# Predictions of a model fitted to DFT for real and hypothetical materials (not calculations)

Crystal & Symmetry & Case & Method & Remark & Result \\
\hline
B$_{2}$O$_{2}$S & P$\bar{1}$ & interstitial O (O$_{i}$) & ML-r2SCAN with HSE06 band edges & further charges may be stable & (+1/0) defect level above the top of the valence band 0.41 eV \\
Bi$_{2}$Si$_{4}$O$_{11}$ bilayer & - & - & ML-r2SCAN+rVV10 & this method failed a lab check & interfacial work of separation 0.329 J m-2 \\
CaHSe$_{3}$ bilayer & - & - & ML-r2SCAN+rVV10 & this method failed a lab check & interfacial work of separation 0.308 J m-2 \\
K$_{8}$Ti$_{8}$O$_{31}$ & P$\bar{6}$m2 & - & ML-r2SCAN and HSE06 & - & ε$_{s}$ 12.0 \\
InAs/GaAs0.25Sb0.75 on InP(110) & - & - & ML-HSE06 + spin-orbit coupling & this method failed a lab check & CBO (second layer − the first layer) 0.74 eV \\
ZnRh$_{2}$O$_{4}$ & Fd$\bar{3}$m & vanadium at the Rh position & ML-r2SCAN with HSE06 band edges & further charges may be stable & (0/−1) defect level above the top of the valence band 2.72 eV \\
film of orthorhombic Sb$_{2}$S$_{3}$(100) on cubic MgSe(100) & - & - & ML-r2SCAN+rVV10 & this method failed a lab check & separation work 0.28 J m-2 \\
monoclinic InGa$_{3}$N$_{4}$(010) [wurtzite (11-20)]/tetragonal ZnGeP$_{2}$(100) & - & - & ML-r2SCAN+rVV10 with HSE06 band edges & - & VBO (film − the substrate) -1.12 eV \\
ScCo–InP(001) interface & - & - & ML-r2SCAN & - & interfacial energy per unit area (γ$_{int}$) -0.55 J m-2 \\
SnCeAgSe$_{2}$S & Cmcm & - & ML-r2SCAN+rVV10 & - & electron effective mass 1.66 m_e \\
BiOI monolayer on a Ga(010) electrode & - & - & ML-r2SCAN+rVV10 & - & rigid work of separation 0.26 J m-2 \\
hexagonal CuI(10$\bar{1}$0)/kesterite Cu$_{2}$ZnSnS$_{4}$(100) & - & - & ML-r2SCAN+rVV10 with HSE06 band edges & - & VBO (film − the substrate) 0.42 eV \\